# Approximate values from a learned model for possibly hypothetical materials (not simulated directly)

ML-HSE06 predicts that orthorhombic KNiUTe₃ in Cmcm has a predicted band gap of 0.3 eV.
ML-r2SCAN predicts that hexagonal ZnTi₃N₂ in P6₃/mmc has an E_form of -1.4 eV per atom.
an ML model of a dielectric-dependent hybrid+SOC predicts that the β-Al₀.₅In₀.₂₅Ga₁.₂₅O₃–β-AlInₓGa₁₋ₓO₃ (x = 0.25) heterointerface, pseudomorphic on β-Al₀.₇₅Ga₁.₂₅O₃(010) (remark: this method failed a lab check) has a ΔE_c (β-AlIn₀.₂₅Ga₀.₇₅O₃ relative to β-Al₀.₅In₀.₂₅Ga₁.₂₅O₃) of 0.4 eV.
ML-DD-r2SCANH with spin-orbit coupling predicts that monoclinic Na₃Cd₂RuO₆ in C2/m has a predicted band gap of 3.0 eV.